Estimates for ideal, clean interfaces

CuAlS$_2$(103) with a TiN(100) overlayer by ML-predicted r²SCAN+rVV10 (remark: this method failed a lab check: work of separation) → W$_{sep}$ 1.03 J m-2
Pm-3m ScAl3(100) on F-43m YNiSb(100) by ML-predicted r²SCAN+rVV10 (remark: this method failed a lab check: work of separation) → W$_{sep}$ 2.47 J m-2
Ba$_2$CaWO$_6$(101) with a Ru$_2$Si(001) overlayer by ML-predicted r²SCAN+rVV10 (remark: this method failed a lab check: work of separation) → W$_{sep}$ 1.32 J m-2
GaP(110) with a ScSi(010) overlayer by ML-predicted r²SCAN+rVV10 (remark: this method failed a lab check: work of separation) → W$_{sep}$ 1.63 J m-2
Ti$_2$O$_3$(0001) with an Al(111) overlayer by ML-predicted r²SCAN+rVV10 → W$_{sep}$ 1.78 J m-2
NbFeSb(110) with a TaB(111) overlayer by ML-predicted r²SCAN+rVV10 (remark: this method failed a lab check: work of separation) → W$_{sep}$ 3.49 J m-2
LaZn(110) with a PtGe(001) overlayer by ML-predicted r²SCAN+rVV10 → W$_{sep}$ 2.51 J m-2
P6/mmm YCu5(10-10) on Pm-3m TmTl(100) by ML-predicted r²SCAN+rVV10 → W$_{sep}$ 2.86 J m-2